Surrogate-model predictions

Within ML-predicted r2SCAN+rVV10, Rh(001) on WO2(111) (tugarinovite structure) (remark: this method has passed no lab check, and failed one on pairs that react) is found to have a work of separation W_sep of 2.42 J m⁻².

orthorhombic GeSe(001) covered by fcc Rh(111) was studied in ML-predicted r2SCAN+rVV10 (remark: this method failed a lab check: work of separation), where its work of separation W_sep equals 1.94 J m⁻².

Within ML-predicted r2SCAN+rVV10, P4mm BaTiO3(100) on Pnma LaAsTe(001) is found to have a work of separation W_sep of 1.47 J m⁻².

tetragonal Mo5Si3(100) covered by tetragonal TaAs(103) was studied in ML-predicted r2SCAN+rVV10, where its work of separation W_sep equals 3.17 J m⁻².

hexagonal Be(10-10) covered by rhombohedral LiPb(11-20) was studied in ML-predicted r2SCAN+rVV10, where its work of separation W_sep equals 1.63 J m⁻².

Within ML-predicted r2SCAN+rVV10, tetragonal K2MgH4(001) covered by rock-salt InTe(100) (remark: this method failed a lab check: work of separation) is found to have a work of separation W_sep of 0.32 J m⁻².

Within ML-predicted r2SCAN+rVV10, R-3m LiPb(11-20) on Fm-3m Al(111) is found to have a work of separation W_sep of 1.09 J m⁻².

L-Mg2NF(100) covered by hexagonal Mg(10-10) was studied in ML-predicted r2SCAN+rVV10 (remark: this method failed a lab check: work of separation), where its work of separation W_sep equals 0.92 J m⁻².